Machine-learning estimates, not calculations

ML-r²SCAN+rVV10 predicts that an orthorhombic Cu3Sn(100)/bcc V(100) stack has a work of separation of 3.2 J/m². ML-r²SCAN+rVV10 gives a β-Mo2N(001)/cubic NbO(100) stack a work of separation of 4.9 J/m². ML-r²SCAN+rVV10 predicts that Pt(111) on W5Si3-structured Mo5Si3(101) (remark: this method has passed no lab check, and failed one on pairs that react) has a work of separation of 4.7 J/m². ML-r²SCAN+rVV10 predicts that Cc Cu2GeSe3(010) on Pnma LaGaO3(100) has a work of separation of 1.2 J/m². ML-r²SCAN+rVV10 gives a tetragonal Mo2B(001)/defect chalcopyrite ZnAl2Se4(100) stack (remark: this method failed a lab check: work of separation) a work of separation of 2 J/m². ML-r²SCAN+rVV10 predicts that Ni(001) on orthorhombic perovskite-structured CaSnO3(001) (remark: this method failed a lab check: a work of adhesion's change between two substrates) has a work of separation of 2.2 J/m². ML-r²SCAN+rVV10 predicts that a cubic AuZn(110)/cubic YH2(111) stack has a work of separation of 2 J/m². ML-r²SCAN+rVV10 predicts that a cubic Nb3Sn(111)/orthorhombic SrV2O6(100) stack (remark: this method failed a lab check: work of separation) has a work of separation of 1.8 J/m². ML-r²SCAN+rVV10 gives P63/mmc Nb4AlC3(0001) on I-42d CuAlS2(101) (remark: this method failed a lab check: work of separation) a work of separation of 2.3 J/m². ML-r²SCAN+rVV10 gives a cubic ScPt3(100)/tetragonal Hf3Si2(100) stack a work of separation of 4.9 J/m². ML-r²SCAN+rVV10 predicts that Fm-3m Th(100) on Fm-3m Li2Se(110) (remark: this method failed a lab check: work of separation) has a work of separation of 0.8 J/m². ML-r²SCAN+rVV10 predicts that an orthorhombic PtSi(100)/tetragonal SrHCl(001) stack (remark: this method failed a lab check: work of separation) has a work of separation of 0.4 J/m². ML-r²SCAN+rVV10 gives a C15 YNi2(111)/orthorhombic Zr3AlN(001) stack a work of separation of 2.8 J/m². ML-r²SCAN+rVV10 predicts that P63/mmc Hf(0001) on Fm-3m Co2MnGa(100) has a work of separation of 5.1 J/m². ML-r²SCAN+rVV10 gives Co(0001) on SiO2(100) (rutile type) (remark: this method failed a lab check: a work of adhesion's change between two substrates) a work of separation of 0.6 J/m². ML-r²SCAN+rVV10 gives a fluorite-type PrH2(110)/bcc W(110) stack a work of separation of 2.6 J/m². ML-r²SCAN+rVV10 gives an orthorhombic CrB(010)/cubic Ir(100) stack a work of separation of 5.9 J/m². ML-r²SCAN+rVV10 predicts that a ferroelectric orthorhombic ZrO2(100)/cubic Ar(110) stack has a work of separation of 0.2 J/m². ML-r²SCAN+rVV10 gives a tetragonal TaO2(100)/MAX-phase V2GaC(0001) stack a work of separation of 3.5 J/m². ML-r²SCAN+rVV10 gives Sr(001) on C40-structured NbSi2(11−21) (remark: this method has passed no lab check, and failed one on pairs that react) a work of separation of 1.6 J/m². ML-r²SCAN+rVV10 predicts that a tetragonal Nb3B2(111)/rhombohedral Ti5Al2C3(0001) stack has a work of separation of 4.7 J/m². ML-r²SCAN+rVV10 gives P-31c Ti6O(0001) on P4/mmm TiAl(001) a work of separation of 4.4 J/m². ML-r²SCAN+rVV10 predicts that a WC-type MoP(10-10)/CsCl-type NdCd(111) stack has a work of separation of 2.5 J/m². ML-r²SCAN+rVV10 gives a fcc Cu(111)/cubic ScS(100) stack a work of separation of 1.6 J/m². ML-r²SCAN+rVV10 predicts that a tetragonal ZnSnP2(110)/perovskite KMgH3(110) stack has a work of separation of 1.1 J/m². ML-r²SCAN+rVV10 gives a tetragonal BaNb4O6(001)/cubic Si(100) stack (remark: this method failed a lab check: work of separation) a work of separation of 1.4 J/m². ML-r²SCAN+rVV10 predicts that a monoclinic HfS3(001)/anti-PbCl2-type Cs2S(100) stack has a work of separation of 0.3 J/m². ML-r²SCAN+rVV10 predicts that a tetragonal MoSi2(001)/cubic LaNi2(111) stack has a work of separation of 3 J/m². ML-r²SCAN+rVV10 gives a cubic Ir(110)/rhombohedral Ni3Se2(10-11) stack a work of separation of 2.9 J/m². ML-r²SCAN+rVV10 gives a rhombohedral La2GeI2(0001)/tetragonal CuAlS2(110) stack a work of separation of 0.2 J/m². ML-r²SCAN+rVV10 predicts that a cubic MgTe2(100)/β-CdUO4(010) stack has a work of separation of 0.5 J/m². ML-r²SCAN+rVV10 predicts that C2/m TaAs2(20-1) on Fm-3m Li2Te(110) (remark: this method failed a lab check: work of separation) has a work of separation of 0.6 J/m².